Rough figures, taken from calculations and perturbed at random.

In this work, the valence-band offset (film minus the substrate) for Pb₂ZrTiO₆(110) (I4mm) [perovskite (100)] grown on NaCl(110) (Fm3̄m) at the approximate r²SCAN+rVV10 with HSE06 band edges level is 1.61 eV.
The entry for RbAu(110) (Pm3̄m) grown on MoS₂(0001) (R3m) records the approximate r²SCAN+rVV10 with HSE06 band edges valence-band offset (film minus the substrate) as about 1.2 eV.
The valence-band offset (film minus the substrate) obtained with approximate r²SCAN+rVV10 with HSE06 band edges for SrBi₂Ta₂O₉(100) (Cmc2₁) grown on SnO(001) (P4/nmm) is about -2.92 eV.
Based on approximate r²SCAN+rVV10 with HSE06 band edges, the valence-band offset (film minus the substrate) for Na₂Se(111) (Fm3̄m) grown on ZnPtF₆(011̄2) (R3̄) is estimated at about 2.94 eV.
Applied to BaZnO₂(011̄2) (P3₁21) grown on CuI(110) (F4̄3m), approximate r²SCAN+rVV10 with HSE06 band edges gives the valence-band offset (film minus the substrate) as about -1.40 eV.
If you need the valence-band offset (film minus the substrate) for Pa-3 MgSe2(100) on P42/mnm MgH2(100), approximate r²SCAN+rVV10 with HSE06 band edges gives 1.8 eV.
The approximate r²SCAN+rVV10 with HSE06 band edges valence-band offset (film minus the substrate) for LiF(100) (Fm3̄m) grown on Sb₂Se₃(100) (Pnma) is about -3.8 eV.
Next is R-3m TlBiTe2(0001) on P63/mmc WS2(0001), where approximate r²SCAN+rVV10 with HSE06 band edges puts the valence-band offset (film minus the substrate) at 0.27 eV.
According to approximate r²SCAN+rVV10 with HSE06 band edges, the valence-band offset (film minus the substrate) for Y₂Ge₂O₇(100) (P4₃2₁2) grown on RbLuSe₂(0001) (R3̄m) equals about -4.9 eV.
In the case of MoSe₂(0001) (P6₃/mmc) grown on CdCN₂(011̄2) (R3̄m), the valence-band offset (film minus the substrate) from approximate r²SCAN+rVV10 with HSE06 band edges is about 0.20 eV.
Approximate r²SCAN+rVV10 with HSE06 band edges predicts the valence-band offset (film minus the substrate) for InSe(0001) (R3m) grown on BaAl₂O₄(0001) (P6₃22) to be 0.84 eV.
Based on approximate r²SCAN+rVV10 with HSE06 band edges, the valence-band offset (film minus the substrate) for Y₂Si₂O₇(010) (C2/m) grown on ZrO₂(111) (Fm3̄m) is estimated at 0.38 eV.
